Estimates, from a fitted model

Columns: ML-estimated volume per atom [Å³]; ML-estimated heat conductivity [W/(m K)]; ML-estimated bulk modulus [GPa]; ML-estimated Debye θ [K]; ML-estimated melting point [K]
SbO2F = 12.4, 11, 64, 399, 1185
PbMnPd2 = 16.9, 21, 110, 177, 1270
Rh4Zn2Ru2RbCl2O24 (C2/m) = 15.5, 2.6, 41, 277, 857
Na2Sr2B10H2O19 = 10.6, 1.9, 43, 446, 1048
Sc2Te0.1Se2.9O10 (P21/c) = 14.8, 2.4, 34, 306, 1075
Co3RbS3O10F4 = 13.3, 1.9, 45, 375, 919
PrZn13 = 16.0, 34, 80, 356, 1086
DyNa3Si2O7 = 13.4, 2.0, 77, 477, 1583
WSeSO7 = 14.4, 2.1, 30, 252, 732
TaBS4 = 19.2, 4.9, 42, 280, 1323
C4H7GaO2Br2 = 13.2, 1.4, 11, 214, 404
Sm2YClO4 = 16.8, 3.0, 90, 350, 2214
AgAsO5Zr3 = 13.9, 2.6, 140, 390, 1844
V2CaHF13 = 14.2, 1.4, 14, 257, 468
Ni12VAs2 = 11.4, 7.2, 190, 388, 1383
SiNiAg2S4 = 19.5, 0.64, 60, 236, 1096
Sc2Rb2B2O7 = 13.6, 2.8, 79, 426, 1523
La0.97Sr0.03B6 = 10.3, 100, 170, 744, 2967
Ba4Mn3O10 = 14.2, 1.7, 110, 382, 1890
InLiBP2HO9 = 10.8, 2.2, 61, 486, 1234
ErLiBr4 = 29, 0.79, 19, 154, 879
SnCuYb = 21, 12, 70, 257, 1335
ReN2Cl4O2 = 22, 1.3, 10, 151, 338
TiPRh (P63/mmc) = 13.6, 8, 200, 486, 2013